Neural-network predictions

Crystal	Space group	System	Functional	Remark	Result
MnCuO2	R-3m	O migration by the interstitial mechanism, path: the easiest	ML-r2SCAN+U on a learned potential's paths	-	migration barrier 0.69 eV
Ga₂Sr₃As₄	C2/c, #15	N(As)	an ML model of the study of a defect (r2SCAN+rVV10, against HSE06's band edges)	further charges may be stable	defect's formation energy in mid-gap, under the growth that favours it 1.61 eV
C8H10Mn3N8O10	P21/c	(10-1) surface, from the bulk band edges	ML-HSE	-	ionization potential 6.02 eV
CaMg2NbO7	Ima2	(010) surface	ML-r2SCAN+rVV10	-	surface energy 1.01 J/m²
Te-Si-In glass (16 at.% Si and 11 at.% In, balance Te)	-	-	ML-r2SCAN with HSE06's shift	a learned potential made the glass; this method failed a lab check	estimated Tauc gap 0.90 eV
W	-	Si at infinite dilution	ML-r²SCAN	-	heat of solution from its element 0.53 eV
LaYO₃/BiLuO₃ on a (001) SrTiO₃ substrate	-	-	an ML model of a dielectric-dependent hybrid with spin–orbit coupling	this method failed a lab check	hole barrier from the first layer into the second -0.98 eV
MnY₄GeTe₇Se	P4, #75	-	ML-r²SCAN	-	formation energy -1.30 eV per atom
film of hexagonal Co(0001) on BaO₂(001)	-	-	ML-r2SCAN+rVV10	this method failed a lab check	work of separation 2.08 J/m²
V₂Y₂Ca₁₀S₁₅	C2/m, #12	-	ML-r²SCAN	-	formation energy -2.27 eV per atom
S-Si-Se glass (22 at.% Si and 19 at.% Se, balance S)	-	-	ML-r2SCAN+D3	a learned potential made the glass	formation energy -0.40 eV/atom
PtTeCl₂	P-1, #2	(02-1) facet	ML-r2SCAN+rVV10	-	surface energy 0.25 J/m²
Si–a-Al₀.₈Ba₀.₂O₁.₄ interface	-	-	ML-r2SCAN with hybrid band edges	a learned potential made the glass; this method failed a lab check	electron barrier 1.66 eV
ReO₃/Si(100) interface	-	-	ML-r²SCAN	-	interface energy -2.98 J/m²
Sc₂SrSe₄	Pnma, #62	(011) facet	ML-r²SCAN	-	surface energy 0.64 J/m²
TiAgSbO₅	C2/c, #15	Hf(Sb), in the growth regime where the defect forms most readily	ML-r2SCAN with HSE06 band edges	further charges may be stable	formation energy with Fermi level in mid gap 0.74 eV